Estimated by a model fitted to DFT

Within estimated HSE06 hybrid DFT, the (Sr_Zr + Mn_i) complex in monoclinic ZrO2 (remark: shallow levels aren't counted) is found to have a transition level above valence band (0/-1) of 3.16 eV.
Within estimated HSE06 hybrid DFT, the (Mn_Ga + v_Zn) complex in monoclinic InGaZnO4 [P2/m, monoclinic] (long-range-ordered alloy) (remark: shallow levels aren't counted) is found to have a transition level above valence band (+1/0) of 0.79 eV.
Within ML-predicted HSE06 hybrid DFT, the (N_Ge + Sb_Ge) complex in zinc-blende SiGe (long-range-ordered alloy) (remark: shallow levels aren't counted) is found to have a transition level above valence band (+2/+1) of 0.05 eV.
Within ML-HSE06 hybrid DFT, Re on Ga's site next to interstitial Be in zinc-blende GaAs [F-43m] (remark: shallow levels aren't counted) is found to have a transition level above valence band (+2/+1) of 0.56 eV.
C on O's site next to interstitial Cl in beta-Ga2O3 [C2/m] was studied in estimated HSE06 hybrid DFT (remark: shallow levels aren't counted), where its transition level above valence band (+5/+3) equals 1.4 eV.
The (In_Ti + Nb_Ti) complex in rutile TiO2 was studied in ML-HSE06 hybrid DFT (remark: shallow levels aren't counted), where its transition level above valence band (0/-1) equals 3.17 eV.
Within ML-estimated HSE06 hybrid DFT, the (C_O + Ti_Mg) complex in B1 MgO (remark: shallow levels aren't counted) is found to have a transition level above valence band (0/-1) of 4.73 eV.
As on N's site next to Na on Ga's site in wurtzite GaN [P63mc] was studied in surrogate HSE06 hybrid DFT (remark: shallow levels aren't counted), where its transition level above valence band (+2/+1) equals 0.74 eV.
Within estimated HSE06 hybrid DFT, the (Y_Hf + N_i) complex in monoclinic HfO2 (remark: shallow levels aren't counted) is found to have a transition level above valence band (-2/-4) of 3.91 eV.
Ni on Ca's site next to interstitial O in CaF2 [Fm-3m] was studied in ML-HSE06 hybrid DFT (remark: shallow levels aren't counted), where its transition level above valence band (+2/+1) equals 1 eV.
The (B_Zr + Na_Zr) complex in monoclinic HfZrO4 [Pc, monoclinic] (long-range-ordered alloy) was studied in ML-predicted HSE06 hybrid DFT (remark: shallow levels aren't counted), where its transition level above valence band (-2/-4) equals 2.09 eV.
The (Al_Ge + Zn_Ge) complex in diamond-cubic Ge was studied in surrogate HSE06 hybrid DFT (remark: shallow levels aren't counted), where its transition level above valence band (-1/-2) equals 0.28 eV.
B on C's site next to Mg on Si's site in 4H-SiC [P63mc] was studied in estimated HSE06 hybrid DFT (remark: shallow levels aren't counted), where its transition level above valence band (-1/-2) equals 1.76 eV.
Within surrogate HSE06 hybrid DFT, In on Si's site next to interstitial Be in diamond cubic Si [Fd-3m] (remark: shallow levels aren't counted) is found to have a transition level above valence band (+1/-1) of 1.03 eV.
Within estimated HSE06 hybrid DFT, the (Ni_i + O_i) complex in zinc-blende ZnTe (remark: shallow levels aren't counted) is found to have a transition level above valence band (+1/0) of 0.54 eV.
Within estimated HSE06 hybrid DFT, the (Cl_S + C_i) complex in 2H-MoS2 [P63/mmc, hexagonal] (remark: shallow levels aren't counted) is found to have a transition level above valence band (+1/0) of 0.67 eV.